Surrogate-model predictions

| Formula | Symmetry | System | Functional | Remark | Result |
|---|---|---|---|---|---|
| ZrO2 | P42/nmc | Cr migration by the interstitial mechanism, tetragonal, charge +4 | estimated r²SCAN | - | migration barrier 1.95 eV |
| monoclinic HfO2 | - | Sn_Hf–N_i complex | ML-HSE06 | - | binding energy (positive if they attract) (Fermi level at the conduction band's bottom) -0.76 eV |
| rhombohedral Al2O3 | R-3c | diffusion of Al-site W via Al vacancies, corundum, neutral charge state | ML-predicted r²SCAN | - | migration barrier 2.95 eV |
| wurtzite AlN | P63mc | Hf on Al's site next to interstitial Cr | ML-HSE06 | shallow levels aren't counted | transition level below conduction band (+3/+2) 4.44 eV |
| rutile TiO2 | P42/mnm | Ca_Ti–Li_i complex | estimated HSE06 | - | binding energy (positive if they attract) (Ca_Ti(-2) + Li_i(+1) → Ca_Ti–Li_i(-1)) 0.11 eV |
| cubic SiC | F-43m | interstitial Zr (Zr_i) diffusion, 3C, neutral charge state | ML-HSE06 | - | migration barrier 1.65 eV |
| monoclinic ZrHfO4 | Pc | Y_Hf–K_i complex, atomically ordered alloy | ML-predicted HSE06 | - | binding energy (positive if they attract) (Y_Hf(-1) + K_i(-1) → Y_Hf–K_i(-2)) 0.11 eV |
| beta-Ga2O3 | C2/m | Sn on Ga's site next to interstitial Cr | estimated HSE06 | shallow levels aren't counted | transition level above valence band (+3/+2) 2.38 eV |
| zinc-blende ZnSe | - | substitutional B impurity at the Zn site adjacent to a substitutional Be impurity at the Zn site | ML-estimated HSE06 | - | binding energy (positive if they attract) (B_Zn(+1) + Be_Zn(0) → B_Zn–Be_Zn(+1)) 0.07 eV |
| hexagonal ZnO | P63mc | diffusion of Zn-site Re via Zn vacancies, wurtzite, 2- charge state | ML-r²SCAN | - | migration barrier 1.48 eV |
| diamond cubic Si | Fd-3m | Sc_Si–Sn_Si complex | ML-predicted HSE06 | - | binding energy (positive if they attract) (between neutral defects) 0.25 eV |
| quartz (SiO2) | P3221 | Ba_Si–Na_i complex | ML-predicted HSE06 | - | binding energy (positive if they attract) (Ba_Si(-1) + Na_i(+1) → Ba_Si–Na_i(0)) 1.92 eV |